According to ML-r2SCAN+rVV10 with HSE06 band edges, cubic BaF<sub>2</sub>(110)/cubic Ge(100), coincidence cell 2 has a valence offset (film less substrate) of -5.85 eV. According to ML-r2SCAN+rVV10 with HSE06 band edges, I-42d MgGeAs2(110) on F-43m BeS(110) has a valence offset (film less substrate) of 1.85 eV. At the ML-r2SCAN+rVV10 with HSE06 band edges level, chalcopyrite MgGeP<sub>2</sub>(100)/cubic ZnS(110), coincidence cell 2 shows a valence offset (film less substrate) of 1.00 eV. According to ML-r2SCAN+rVV10 with HSE06 band edges, palmierite-type Ba<sub>3</sub>P<sub>2</sub>O<sub>8</sub>(0001)/cubic Ge(111) has a valence offset (film less substrate) of -1.30 eV. According to ML-r2SCAN+rVV10 with HSE06 band edges, Pna21 BiInO3(100) on F-43m AlAs(110) has a valence offset (film less substrate) of -1.65 eV. At the ML-r2SCAN+rVV10 with HSE06 band edges level, perovskite LaRhO<sub>3</sub>(001)/tetragonal InGaSb<sub>2</sub>(100) [zincblende (110)] shows a valence offset (film less substrate) of -1.23 eV. At the ML-r2SCAN+rVV10 with HSE06 band edges level, monoclinic MgV<sub>2</sub>O<sub>6</sub>(201)/β-Zr<sub>2</sub>N<sub>2</sub>S(0001) shows a valence offset (film less substrate) of -2.77 eV. At the ML-r2SCAN+rVV10 with HSE06 band edges level, rock-salt TbN(100)/hexagonal WSe<sub>2</sub>(0001) (remark: 4f levels left out) shows a valence offset (film less substrate) of 0.80 eV. At the ML-r2SCAN+rVV10 with HSE06 band edges level, monoclinic TiS<sub>3</sub>(001)/cubic BN(100) shows a valence offset (film less substrate) of 0.65 eV. At the ML-r2SCAN+rVV10 with HSE06 band edges level, trigonal AlPO<sub>4</sub>(10-10)/cubic InSb(110) shows a valence offset (film less substrate) of -5.76 eV. At the ML-r2SCAN+rVV10 with HSE06 band edges level, orthorhombic LaYO<sub>3</sub>(110)/tetragonal Ba<sub>4</sub>Sb<sub>2</sub>O(001) shows a valence offset (film less substrate) of -3.25 eV. At the ML-r2SCAN+rVV10 with HSE06 band edges level, tetragonal Bi<sub>2</sub>OS<sub>2</sub>(001)/cubic ScPtSb(100) shows a valence offset (film less substrate) of -1.60 eV. According to ML-r2SCAN+rVV10 with HSE06 band edges, cubic ZnSe(100)/trigonal CaZn<sub>2</sub>P<sub>2</sub>(10-11) has a valence offset (film less substrate) of -0.95 eV. At the ML-r2SCAN+rVV10 with HSE06 band edges level, tetragonal Ba<sub>2</sub>PbO<sub>4</sub>(001)/sodalite-type Ca<sub>4</sub>Al<sub>6</sub>O<sub>13</sub>(100) shows a valence offset (film less substrate) of 0.86 eV. At the ML-r2SCAN+rVV10 with HSE06 band edges level, M'-GdTaO<sub>4</sub>(010)/cubic ZnSe(111)B, coincidence cell 2 (remark: 4f levels left out) shows a valence offset (film less substrate) of -3.16 eV. According to ML-r2SCAN+rVV10 with HSE06 band edges, C-type Gd<sub>2</sub>O<sub>3</sub>(110)/cubic SnTe(110) (remark: 4f levels left out) has a valence offset (film less substrate) of -3.29 eV. According to ML-r2SCAN+rVV10 with HSE06 band edges, cubic Y<sub>2</sub>Ti<sub>2</sub>O<sub>7</sub>(110)/C-type Lu<sub>2</sub>O<sub>3</sub>(110) has a valence offset (film less substrate) of -0.31 eV. According to ML-r2SCAN+rVV10 with HSE06 band edges, cubic LaAlO<sub>3</sub>(110)/cubic CsCl(110) has a valence offset (film less substrate) of 0.92 eV. According to ML-r2SCAN+rVV10 with HSE06 band edges, cubic BaF<sub>2</sub>(111)/monoclinic ZrS<sub>3</sub>(001) has a valence offset (film less substrate) of -2.41 eV. At the ML-r2SCAN+rVV10 with HSE06 band edges level, rhombohedral CdCl<sub>2</sub>(0001)/tetragonal CuGaS<sub>2</sub>(110) shows a valence offset (film less substrate) of -2.86 eV. According to ML-r2SCAN+rVV10 with HSE06 band edges, SiO<sub>2</sub>(001) (P4<sub>1</sub>2<sub>1</sub>2)/tetragonal LaCuOSe(100) has a valence offset (film less substrate) of -3.81 eV. According to ML-r2SCAN+rVV10 with HSE06 band edges, cubic ScPtSb(110)/orthorhombic GdAlO<sub>3</sub>(100) (remark: 4f levels left out) has a valence offset (film less substrate) of 4.34 eV. According to ML-r2SCAN+rVV10 with HSE06 band edges, 1:2 ordered perovskite Ba<sub>3</sub>MgNb<sub>2</sub>O<sub>9</sub>(01-11)/rocksaline MgMoN<sub>2</sub>(0001) has a valence offset (film less substrate) of -4.26 eV. At the ML-r2SCAN+rVV10 with HSE06 band edges level, orthorhombic BaB<sub>2</sub>Se<sub>6</sub>(001)/tetragonal CuInS<sub>2</sub>(103) shows a valence offset (film less substrate) of -0.63 eV.